At the ML-PBEsol level, the Zr12Ti22C6Se3S7(2 0 1) surface in Pmm2 shows a surface energy of 1.88 J/m².
According to ML-r2SCAN, the intermetallic Y3Fe4Co4Ni5(1 1 1) surface in Pmmm has a surface energy of 2.02 J/m².
At the ML-r2SCAN level, the (0001) surface plane of cobalt nickel copper hydride (Co2Ni6Cu2H5) in R-3m shows a surface energy of 1.15 J/m².
According to ML-r2SCAN, the (12-30) surface plane of iron zirconium oxide (FeZrO2) in P-6 has a surface energy of 1.22 J/m².
At the ML-r2SCAN level, the (0001) surface of NbMoN2 in P63/mmc shows a surface energy of 2.37 J/m².
According to ML-r2SCAN, the intermetallic V6RhRu(1 1 8) surface in I4/mmm has a surface energy of 3.15 J/m².
According to ML-r²SCAN+rVV10, the MgSnAsP(1 0 1) surface in Cc has a surface energy of 0.86 J/m².
According to ML-r2SCAN, the CaThHfPN5(1 0 2) surface in Fmmm has a surface energy of 1.55 J/m².
According to ML-r2SCAN, the CuGa6AsS5(0001) surface in P31m has a surface energy of 0.18 J/m².
According to ML-r2SCAN, the Ba2SrLaRu2Nb2O12(0 0 1) surface in P42/nnm has a surface energy of 1.23 J/m².
At the ML-r2SCAN level, the (103) surface of Mg5Zr5Cu2 in P4/mmm shows a surface energy of 1.34 J/m².
At the ML-r2SCAN level, the intermetallic La3Al2(1 0 0) surface in P42/mnm shows a surface energy of 0.92 J/m².
According to ML-r2SCAN, the intermetallic MgRh2In3(0 0 1) surface in Cmcm has a surface energy of 1.07 J/m².
According to ML-r2SCAN, the (110) surface of CsRbCa2F6 in Pm-3m has a surface energy of 0.59 J/m².
At the ML-r2SCAN level, the (10-11) surface plane of lithium calcium chloride (LiCa2Cl5) in P3m1 shows a surface energy of 0.23 J/m².
At the ML-PBEsol level, the intermetallic Mo3Zn(1 1 0) surface in Fm-3m shows a surface energy of 2.64 J/m².